ML estimates for known or invented materials

We ran ML-DFT (r2SCAN) on a-Ta0.48Nb0.23Ti0.17Si0.12O2.355 (remark: a learned potential made the glass) and found that its zero-frequency dielectric constant is 18.
When a-Al0.75Nb0.17Ti0.08O1.71 is calculated with ML-DFT (r2SCAN) (remark: a learned potential made the glass), the zero-frequency dielectric constant is 12.
We ran ML-DFT (r2SCAN) on amorphous Al81Ta10Zn5Ti4 oxide (remark: a learned potential made the glass) and found that its zero-frequency dielectric constant is 10.
We ran ML-DFT (r2SCAN) on a-As24Ge53Se23 (remark: a learned potential made the glass) and found that its zero-frequency dielectric constant is 21.
When amorphous Si54Ta46 oxide is calculated with ML-DFT (r2SCAN) (remark: a learned potential made the glass), the zero-frequency dielectric constant is 8.
When a-Ta0.7Al0.22Ga0.05Bi0.03O2.2 is calculated with ML-DFT (r2SCAN) (remark: a learned potential made the glass), the zero-frequency dielectric constant is 15.
We ran ML-DFT (r2SCAN) on amorphous Zn46Sn31Ga23 oxide (remark: a learned potential made the glass) and found that its zero-frequency dielectric constant is 14.
When a-Ga6Mg27Sb67 is calculated with ML-DFT (r2SCAN) (remark: a learned potential made the glass), the zero-frequency dielectric constant is 25.
We ran ML-DFT (r2SCAN) on a-Si0.63Nb0.37OxNy (N/(N+O) = 0.77) (remark: a learned potential made the glass) and found that its zero-frequency dielectric constant is 14.
We ran ML-DFT (r2SCAN) on amorphous Mg oxynitride with 5% N (remark: a learned potential made the glass) and found that its zero-frequency dielectric constant is 10.
We ran ML-DFT (r2SCAN) on a-Al0.86Sr0.14O1.43 (remark: a learned potential made the glass) and found that its zero-frequency dielectric constant is 9.
When amorphous Sb56As9S35 is calculated with ML-DFT (r2SCAN) (remark: a learned potential made the glass), the zero-frequency dielectric constant is 31.
When non-crystalline Hf0.56Nb0.41Ge0.03Ox is calculated with ML-DFT (r2SCAN) (remark: a learned potential made the glass), the zero-frequency dielectric constant is 20.
We ran ML-DFT (r2SCAN) on a-Ba0.9B0.1O1.05 (remark: a learned potential made the glass) and found that its zero-frequency dielectric constant is 17.
We ran ML-DFT (r2SCAN) on a-Ti0.66Si0.34O2 (remark: a learned potential made the glass) and found that its zero-frequency dielectric constant is 14.
We ran ML-DFT (r2SCAN) on amorphous Si76Zr20B4 oxide (remark: a learned potential made the glass) and found that its zero-frequency dielectric constant is 5.5.
When amorphous Te38Ti36Al26 oxynitride with 73% N is calculated with ML-DFT (r2SCAN) (remark: a learned potential made the glass), the zero-frequency dielectric constant is 22.
When a-Hf0.44Zr0.23Al0.22Bi0.11OxNy (N/(N+O) = 0.06) is calculated with ML-DFT (r2SCAN) (remark: a learned potential made the glass), the zero-frequency dielectric constant is 20.
We ran ML-DFT (r2SCAN) on a-In0.63Ga0.17Sn0.14Si0.06O1.6 (remark: a learned potential made the glass) and found that its zero-frequency dielectric constant is 15.
When amorphous B30Zr25Co23Sr22 oxide is calculated with ML-DFT (r2SCAN) (remark: a learned potential made the glass), the zero-frequency dielectric constant is 12.
When a-Zr0.46Ta0.31Hf0.23O2.155 is calculated with ML-DFT (r2SCAN) (remark: a learned potential made the glass), the zero-frequency dielectric constant is 21.
We ran ML-DFT (r2SCAN) on a-In0.58Zn0.15Ga0.15W0.12O1.605 (remark: a learned potential made the glass) and found that its zero-frequency dielectric constant is 16.
We ran ML-DFT (r2SCAN) on a-Y0.74P0.26O1.76 (remark: a learned potential made the glass) and found that its zero-frequency dielectric constant is 14.
When a-Pb28S13Se59 is calculated with ML-DFT (r2SCAN) (remark: a learned potential made the glass), the zero-frequency dielectric constant is 22.
We ran ML-DFT (r2SCAN) on a-Al0.62Nb0.27Ta0.11O1.88 (remark: a learned potential made the glass) and found that its zero-frequency dielectric constant is 13.
When a-Si0.55Hf0.45OxNy (N/(N+O) = 0.5) is calculated with ML-DFT (r2SCAN) (remark: a learned potential made the glass), the zero-frequency dielectric constant is 13.
When a-Al0.55Y0.37Hf0.08O1.54 is calculated with ML-DFT (r2SCAN) (remark: a learned potential made the glass), the zero-frequency dielectric constant is 13.
We ran ML-DFT (r2SCAN) on amorphous Sn63Si24W13 oxide (remark: a learned potential made the glass) and found that its zero-frequency dielectric constant is 11.
When amorphous Zn66Si27Sn7 oxide is calculated with ML-DFT (r2SCAN) (remark: a learned potential made the glass), the zero-frequency dielectric constant is 10.
When a-Al0.89Y0.06Hf0.05O1.525 is calculated with ML-DFT (r2SCAN) (remark: a learned potential made the glass), the zero-frequency dielectric constant is 10.
When a-C33N51Zr16 (ρ = 3.314 g/cm³) is calculated with ML-DFT (r2SCAN) (remark: a learned potential made the glass), the zero-frequency dielectric constant is 14.
We ran ML-DFT (r2SCAN) on a-Si0.76Mg0.18B0.06O1.79 (remark: a learned potential made the glass) and found that its zero-frequency dielectric constant is 4.7.